Estimates for ideal, clean interfaces

Crystal & Method & Remark & Ideal work of separation [J m⁻²] \\
\hline
Pmn21 Cu2HgSiSe4(010) on Fm-3m NaBr(100) & ML-r²SCAN+rVV10 & - & 0.2 \\
hexagonal Al$_{5}$C$_{3}$N(0001)/rhombohedral MgPSe$_{3}$(0001) & ML-r²SCAN+rVV10 & - & 0.4 \\
B$_{27}$-TiB(001)/β-BaB$_{2}$O$_{4}$(11-20) & ML-r²SCAN+rVV10 & this method failed a lab check: work of separation & 1.6 \\
Fm-3m Ni(111) on Pnma CuSbS2(100) & ML-r²SCAN+rVV10 & this method failed a lab check: work of separation & 2.2 \\
Fm-3m YB12(100) on Pm-3m NdCd(100) & ML-r²SCAN+rVV10 & - & 3.7 \\
trigonal IrGe$_{4}$(0001)/CaCu5-type YCo$_{5}$(10-10) & ML-r²SCAN+rVV10 & - & 3.6 \\
L12 NbIr$_{3}$(100)/cubic C(100) & ML-r²SCAN+rVV10 & this method failed a lab check: work of separation & 6 \\
monoclinic ZrTe$_{3}$(001)/B$_{27}$-TiB(001) & ML-r²SCAN+rVV10 & - & 1.8 \\
P4/mmm MnPd(110) on Cmcm ZrGe2(010) & ML-r²SCAN+rVV10 & - & 3 \\
bcc Na(111)/rhombohedral MgTiO$_{3}$(0001) & ML-r²SCAN+rVV10 & this method failed a lab check: work of separation & 1.1 \\
orthorhombic IrSi(011)/rhombohedral Bi$_{2}$Te$_{2}$S(0001) & ML-r²SCAN+rVV10 & this method failed a lab check: work of separation & 0.6 \\
perovskite Ti$_{3}$AlN(111)/rhombohedral Bi$_{4}$Se$_{3}$(0001) & ML-r²SCAN+rVV10 & - & 2.4 \\
NaTl-type LiGa(111)/C15 MgCu$_{2}$(111) & ML-r²SCAN+rVV10 & - & 1.9 \\
α-Ta(110)/fluorite-type PtIn$_{2}$(110) & ML-r²SCAN+rVV10 & - & 3.5 \\
orthorhombic CuSbS$_{2}$(001)/cubic Ar(110) & ML-r²SCAN+rVV10 & - & 0.2 \\
rhombohedral Al$_{2}$O$_{3}$(0001)/rhombohedral RbSmS$_{2}$(0001) & ML-r²SCAN+rVV10 & - & 0.4 \\